A fitted model's guesses for real and hypothetical materials:

compound	space group	case	theory	remark	result
BaMg₂As₂ (0001) (P3̄m1) covered by ZnSe (110) (F4̄3m), fit 2	-	-	ML-r²SCAN+rVV10 with HSE06 band edges	-	valence band offset E_v(ZnSe) − E_v(BaMg₂As₂) -0.6 eV
MgTe₂ (110) (Pa3̄) covered by CuInTe₂ (110) (I4̄2d)	-	-	ML-r²SCAN+rVV10 with HSE06 band edges	-	valence band offset E_v(CuInTe₂) − E_v(MgTe₂) 0.6 eV
amorphous S91Mg9 oxide	-	-	ML-r2SCAN	a learned potential made the glass	per-atom formation energy -2.1 eV per atom
V(110) on NaTaO3(120) (orthorhombic perovskite structure)	-	-	ML-r²SCAN+rVV10 with HSE06 band edges	-	electron injection barrier 0.0 eV
orthorhombic SrO₂	Pnma	nitrogen substitutional on oxygen (NO)	ML-r²SCAN with HSE06 band edges	further charges may be stable	(−/0) charge transition level above the VBM 3.1 eV
monoclinic Ge₅H₆MnN₂O₆	P2₁/c	-	ML-r²SCAN+U+rVV10	-	estimated band gap 2.5 eV
tetragonal CrFeSnTePtO₁₀	P4₂nm	-	ML-r²SCAN+U	without LO-TO splitting	highest-frequency Γ mode without LO–TO splitting 776 cm-1
ZnTe (110) (F4̄3m) contacted by TiAl (101) (P4/mmm)	-	-	ML-r²SCAN+rVV10 with HSE06 band edges	this method failed a lab check	electron injection barrier 0.8 eV
R-3m NaInS2(10-14) on P42/mnm ZnF2(110)	-	-	ML-r²SCAN+rVV10 with HSE06 band edges	-	valence band offset E_v(NaInS₂) − E_v(ZnF₂) 3.4 eV
tetragonal Rb₂AgTaS₄	P4̄	temperature: 300	ML-r2SCAN	-	κ_L (avg., isotopically pure, 300 K, r2SCAN-BTE) 0.4 W/m·K
monoclinic Ba₂ZnF₇	C2/c	-	ML-r2SCAN	-	modulus of elasticity in shear 22 GPa
orthorhombic TiLu₃Si₃	Pmma	(0 0 1) surface plane	ML-RPBE	-	energy of hydrogen adsorption with the revised Perdew–Burke–Ernzerhof (RPBE) functional -0.5 eV
ScNi2Ga on H-terminated diamond(110)	-	-	ML-r²SCAN with HSE06 band edges	this method failed a lab check	electron injection barrier 4.7 eV
Co₂₅B₃₇Fe₁₆Sc₂₂ amorphous alloy	-	-	ML-r2SCAN	a learned potential made the glass; the modulus is about 15% above a fully relaxed glass's	tensile modulus 163 GPa
Pd (110) (Fm3̄m) on top of TaON (111) (P2₁/c)	-	-	ML-r²SCAN+rVV10	this method failed a lab check	ideal work of separation 1.9 J/m²
junction between MgTe and AlAsSb (Sb fraction 0.4375), coherently strained to (001)-oriented GaAs	-	-	ML-HSE06+SOC	this method failed a lab check	valence band offset E_v(MgTe) − E_v(AlAs₀.₅₆₂₅Sb₀.₄₃₇₅) -0.7 eV
junction between PbSnO₃ and CaHfO₃, coherently strained to (001)-oriented NdScO₃	-	-	an ML model of a dielectric-dependent hybrid+SOC	this method failed a lab check	conduction band offset E_c(CaHfO₃) − E_c(PbSnO₃) 2.7 eV
amorphous 68.4HfO₂–31.6Sc₂O₃ (mol%)	-	-	ML-r2SCAN	a learned potential made the glass	zero-frequency dielectric constant 20
β-AlIn0.25Ga0.75O3/β-In2O3 on β-Al1.5In0.25Ga0.25O3(001)	-	-	an ML model of a dielectric-dependent hybrid+SOC	this method failed a lab check	valence band offset E_v(β-AlIn₀.₂₅Ga₀.₇₅O₃) − E_v(β-In₂O₃) -0.6 eV
tetragonal Ba₃PbO₅	I4/mcm	(1 0 0) surface plane, from the bulk band edges	ML-r2SCAN	-	E_vac − E_VBM 2.7 eV
Ta (111) contact to single-layer Sb₂Te₃	-	-	ML-r²SCAN+rVV10 with HSE06 band edges	this method failed a lab check	electron injection barrier 0.0 eV
orthorhombic WMoS₄	Cmm2	europium substitutional on tungsten (EuW), at the chemical potential limit most favorable to the defect	ML-r²SCAN+rVV10 with HSE06 band edges	further charges may be stable	defect formation enthalpy with the Fermi energy at midgap 3.9 eV
amorphous 53.8ZnO–25Ga₂O₃–17.9MgO–3.2In₂O₃ (mol%)	-	-	ML-r²SCAN+rVV10	a learned potential made the glass	tensile modulus 101 GPa
film of CoMn on a-Al₂O₃, with 4.5 interfacial O atoms per nm²	-	-	ML-r2SCAN	a learned potential made the glass	unrelaxed interfacial separation energy per unit area 2.0 J/m²
SrTiN2	P4/nmm	S on N's site	ML-HSE06	further charges may be stable	(0/+) charge transition level above the VBM 2.0 eV
V3Y on amorphous Al2O3	-	-	ML-r2SCAN	a learned potential made the glass	unrelaxed interfacial separation energy per unit area 3.3 J/m²
F in Al at 500 K	-	-	ML-r2SCAN	-	intergranular segregation free energy -0.8 eV
Sc2CoTiSn2	I-42d	-	ML-r2SCAN	-	heat of formation -0.5 eV per atom
amorphous 50.3SnO₂–47.2ZnO–2.6B₂O₃ (mol%)	-	-	ML-r2SCAN	a learned potential made the glass	zero-frequency dielectric constant 14
HfAl₃–AlN (0001) interface	-	-	ML-r2SCAN	-	energy per unit interface area 1.9 J/m²
monoclinic LiVO₃	P2₁/c	-	ML-r2SCAN	-	high-frequency dielectric constant 3.6
Ti2Ni2GaSb	I-42d	Co on Sb's site, in the growth that favours it most	ML-r²SCAN with HSE06 band edges	further charges may be stable	defect formation enthalpy with the Fermi energy at midgap 2.8 eV